Neural-network predictions for real and hypothetical materials (not calculations).

- Sm2SiO5 (P21/c): ML-HSE06 (remark: without LO-TO splitting) highest Γ-point phonon frequency 1032 cm-1
- ZnAl<sub>2</sub>O<sub>4</sub>(001) (spinel type) with a CuAu(101) overlayer: ML-r2SCAN+rVV10 (remark: this method failed a lab check) ideal work of separation (W<sub>sep</sub>) 0.84 J m⁻²
- MnP<sub>4</sub> (P-1), C replacing P, in the growth that favours it most: ML-r2SCAN with HSE06 band edges (remark: further charges may be stable) formation energy (E<sub>F</sub> = E<sub>g</sub>/2) 1.98 eV
- SrGa<sub>3</sub>CoZrN<sub>6</sub> (P1): ML-PBEsol (remark: without LO-TO splitting) highest Γ-point phonon frequency 755 cm-1
- a-Sb<sub>30</sub>As<sub>36</sub>Se<sub>34</sub>: ML-r2SCAN+rVV10 (remark: a learned potential made the glass) volumetric mass density 5.20 g cm⁻³
- Zr<sub>2</sub>RhPd (Pmc2<sub>1</sub>): ML-r2SCAN E<sub>form</sub> -0.78 eV/atom
- amorphous 31.5In<sub>2</sub>O<sub>3</sub>-26P<sub>2</sub>O<sub>5</sub>-42.5TiO<sub>2</sub> (mol%): ML-r2SCAN with HSE06's shift (remark: a learned potential made the glass; this method failed a lab check) predicted optical band gap E<sub>g</sub> from the Tauc plot 4.24 eV
- Mg<sub>4</sub>Ga<sub>2</sub>Rh<sub>7</sub>Au<sub>3</sub> (I4/mmm): ML-r2SCAN E<sub>form</sub> -0.50 eV/atom
- Y<sub>2</sub>Zn<sub>3</sub>Ge (Pmc2<sub>1</sub>), (010) surface plane: ML-PBEsol vacuum work function 3.57 eV
- Rb<sub>2</sub>SnTe<sub>5</sub> (I4/mcm), (210) surface plane, from the bulk band edges: ML-HSE06 ionization energy 4.54 eV
- Pm-3m Pd3Sn(100) on P63/mmc V2AlC(10-10): ML-r2SCAN+rVV10 (remark: this method failed a lab check) separation work 3.35 J m⁻²
- Ba2MgAs2 (Cmc21), O on As's site: ML-HSE06 (remark: further charges may be stable) ε(+/0) − E<sub>v</sub> 1.33 eV
- Na6Cd3Si2GeSe12 (P1): ML-r2SCANh E<sub>form</sub> -0.94 eV/atom
- Si<sub>0.59375</sub>Ge<sub>0.28125</sub>Sn<sub>0.125</sub>/GaAs interface, (110) orientation, at the in-plane lattice constant of GaAs: ML-HSE06 + SOC (remark: this method failed a lab check) barrier height for electrons going from Si<sub>0.59375</sub>Ge<sub>0.28125</sub>Sn<sub>0.125</sub> to GaAs 0.19 eV
- CaCu<sub>2</sub>O<sub>3</sub> (Cmmm): ML-r2SCAN mean linear CTE at 300 K 11.9 10⁻⁶/K
- Zr<sub>12</sub>Mn<sub>2</sub>SiAg (P4/mmm): ML-r2SCAN unscreened plasma frequency 2.68 eV